Approximate values from a learned model (not first-principles results):

SiSn$_2$PdRh$_2$ (space group No. 10), Si_Pd–Pd_Si double antisite, charge: 0; ML-r2SCAN meta-GGA; energy to exchange two nearby atoms: 1.77 eV